Machine-learning estimates, not calculations

ML-estimated r²SCAN+rVV10 run on HfGe2 (010) deposited on HfSi (110) finished: work of interfacial separation = 2.6 J/m²
ML-estimated r²SCAN+rVV10 run on Bi (01-15) deposited on SrPd5 (11-21) finished: work of interfacial separation = 1.9 J/m²